According to ML-DFT (PBEsol), Al3In2Se2 (R-3m) has a formation energy of -0.3 eV/atom.
At the ML-HSE06 + spin-orbit coupling level, the AlGaSb (31.25% Al)/GaSb heterojunction grown on InP(001) (remark: this method failed a lab check) shows a hole barrier from the first layer into the second of -0.1 eV.
According to ML-HSE06 + spin-orbit coupling, the In0.0625Ga0.9375As0.6875Sb0.3125/InAlAs (25% In) heterojunction grown on InP(001) (remark: this method failed a lab check) has an electron barrier from the first layer into the second of 0.5 eV.
According to ML-r2SCAN+rVV10, a (010)-oriented surface of Ruddlesden–Popper Li2SrNb2O7 (Cmcm) has a surface energy of 0.8 J/m2.
At the ML-r2SCAN with HSE06's shift level, Ga25Ge40Se35 glass (remark: a learned potential made the glass; this method failed a lab check) shows an estimated Tauc gap of 0.8 eV.
According to ML-r2SCAN+U, TlPaOS2 (P4/mmm) has a static dielectric constant of 45.
According to ML-HSE06 hybrid DFT, BaYTcN4 (P21/m) has an estimated band gap of 2.8 eV.
According to ML-r2SCAN meta-GGA, Ta2NbIr (P42/mmc) has a bulk modulus of 252 GPa.
According to ML-HSE06 hybrid DFT, K2CuPt2O6 (C2/m) has an estimated band gap of 3.3 eV.
At the ML-r2SCAN+rVV10 with HSE06 band edges level, Pnma ThS2(001) on P-3m1 Nd2O3(0001) (remark: 4f levels left out) shows a valence offset (film less substrate) of 1.8 eV.
According to ML-r2SCAN meta-GGA, Y6Sn2Te7Pd (P1) has a mean linear thermal expansion at 300 K of 12 ppm/K.
According to ML-r2SCAN meta-GGA, Zr8Sc2Al2IrRh (Pmm2) has a bulk modulus of 108 GPa.
According to ML-r2SCAN meta-GGA, RbCa(NaSeO3)2Cl (P2/c) has a mean electron effective mass of 2.0 m_e.
At the ML-HSE06, on the structure from r2SCANh level, KTiTaO5 (Pnma) shows an electronic permittivity in HSE06 of 3.7.
At the ML-HSE06 hybrid DFT level, a (01-2)-oriented surface of PuSiBiTeO8 (P-1) (from the bulk band edges) shows an ionization energy of 6.3 eV.
According to ML-r2SCAN meta-GGA, Ta3V4Pd15Pt21 (P4/mmm) has a phonon-limited resistivity at 300 K of 34 μΩ cm.